Estimates for ideal, clean interfaces

Q: What does estimated r²SCAN+rVV10 give for R3m InSe(0001) on R-3c InF3(10-11)?
A: The work of separation is 0.27 J/m².

Q: What does estimated r²SCAN+rVV10 give for AgAlO2(10-10) [P63/mmc] grown on AgGaSe2(101) [I-42d]?
A: The work of separation is 0.79 J/m².